Task: estimate the ML-r2SCAN+rVV10 result for non-crystalline Te80Ta12Se8 (remark: a learned potential made the glass).
Answer: per-atom formation energy -0.05 eV per atom

Q: What does ML-r2SCAN with HSE06 band edges give for the β-Ga2O3(-201)–TiSb2 interface (remark: this method failed a lab check)?
A: The Schottky barrier to the conduction band is -0.16 eV.

Q: What does ML-r2SCAN give for Ti2FeRuSb2 (No. 122) (at 300 K)?
A: The monoisotopic lattice thermal conductivity is 13.8 W/m-K.

Task: estimate the ML-HSE06+SOC result for the interface of GaSb with Al0.3125In0.6875As on a (001) InP substrate (remark: this method failed a lab check).
Answer: ΔEv (GaSb relative to In0.6875Al0.3125As) 0.98 eV

Task: estimate the ML-r2SCAN on a learned potential's paths result for In migration by the interstitial mechanism in LaIn4 (Cmmm) (path: the easiest).
Answer: migration energy 0.21 eV

Q: What does ML-r2SCAN+rVV10 give for Cu3Mg2CdGa3 (No. 44)?
A: The B0 is 86 GPa.

Task: estimate the ML-HSE06 result for NiPO4 (nickel(III) phosphate) (No. 109).
Answer: optical permittivity ε_opt 8.2

Q: What does ML-r2SCAN give for Sr6La3InPd2Ru7 (R-3m)?
A: The ħω_p is 2.41 eV.

Q: What does ML-r2SCAN+rVV10 with HSE06 band edges give for Fm-3m TiN(100) on I41/amd YPO4(100), fit 3 (remark: this method failed a lab check)?
A: The Schottky barrier to the conduction band is 2.41 eV.

Task: estimate the ML model of a dielectric-dependent hybrid+SOC result for the interface of β-Ga1.5In0.5O3 with β-Al0.5In0.25Ga1.25O3 on a (−201) β-Al0.5In0.5GaO3 substrate (remark: this method failed a lab check).
Answer: ΔEv (β-In0.5Ga1.5O3 relative to β-Al0.5In0.25Ga1.25O3) 0.08 eV

Q: What does ML-r2SCAN give for the GaP(110)–PtSn interface?
A: The interface energy E_int is 0.88 J/m².

Q: What does ML-r2SCAN give for NaCuAl2Si(102) (No. 139)?
A: The vacuum work function is 3.68 eV.

Task: estimate the ML-RPBE result for Mg2CoWO6(2-1-16) (No. 146).
Answer: hydrogen adsorption energy calculated with the RPBE functional 0.16 eV

Q: What does ML-r2SCAN with HSE06 band edges give for Sb incorporated on the Sn sublattice (Sb_Sn) in orthorhombic magnesium tin nitride (remark: further charges may be stable)?
A: The (+/0) thermodynamic transition level above the valence band edge is 2.24 eV.

Q: What does ML-HSE06 give for TlIn5S8 (No. 12)?
A: The optical permittivity ε_opt is 6.74.

Q: What does ML-HSE06 give for HgMgSbBr (R-3m)?
A: The estimated band gap is 0.76 eV.

Task: estimate the ML-r2SCAN+rVV10 result for non-crystalline TiO2-Ga2O3 (molar ratio 92.5:7.5) (remark: a learned potential made the glass).
Answer: density ρ 4.06 g/cm3

Task: estimate the ML-r2SCAN+rVV10 result for MgCd4Se5(100) (No. 119) (from the bulk band edges).
Answer: ionization potential (IP) 6.10 eV

Task: estimate the ML-HSE06 on a learned potential's paths result for vacancy-mediated Ga self-diffusion in TmGaO3 (No. 62) (ion charge: 2, path: the easiest).
Answer: migration energy 2.14 eV

Task: estimate the ML-PBEsol result for AgInGa (No. 69).
Answer: room-temperature resistivity 13.1 μΩ-cm

Q: What does ML-r2SCAN with HSE06 band edges give for the diamond(110)–YSi interface (remark: this method failed a lab check)?
A: The Schottky barrier to the conduction band is 4.22 eV.

Q: What does ML-r2SCAN+rVV10 give for Fm-3m NaF(100) on P4/mcc NbTe4(110) (remark: this method failed a lab check)?
A: The separation work is 0.20 J/m².

Q: What does ML-r2SCAN give for Mn2GaSn (P4/mmm)?
A: The estimated band gap is 0.00 eV.

Q: What does ML-r2SCAN+rVV10 give for GaSb(110) on a Ti2N(111) substrate (remark: this method failed a lab check)?
A: The separation work is 2.26 J/m².

Task: estimate the ML model of a dielectric-dependent hybrid+SOC result for the interface of PbSnO3 with LaScO3 on a (001) NdScO3 substrate (remark: this method failed a lab check).
Answer: ΔEc (LaScO3 relative to PbSnO3) 2.56 eV

Q: What does ML-HSE06 give for Cs2NiB11 (No. 131)?
A: The heat of formation is -0.06 eV per atom.

Task: estimate the ML-r2SCAN+rVV10 result for non-crystalline Se44Sb37S19 (remark: a learned potential made the glass).
Answer: density ρ 4.86 g/cm3

Q: What does ML-r2SCAN give for Nb3Tc2(100) (No. 123)?
A: The vacuum work function is 3.57 eV.

Task: estimate the ML-r2SCAN+rVV10 result for non-crystalline CaO-B2O3-Al2O3 (molar ratio 62.1:23.4:14.5) (remark: a learned potential made the glass).
Answer: density ρ 2.76 g/cm3

Q: What does ML-r2SCAN+rVV10 give for non-crystalline BaO-HfO2 (molar ratio 67:33) (remark: a learned potential made the glass)?
A: The density ρ is 6.42 g/cm3.

Q: What does ML-r2SCAN give for Sr4HgSn2(10-14) (No. 166)?
A: The ionization potential (IP) is 2.74 eV.

Q: What does ML-r2SCAN give for the Ag_Zn + Zn_Ag antisite pair in AgZnF3 (No. 2) (charge: 0)?
A: The E_f (close antisite pair) is 1.11 eV.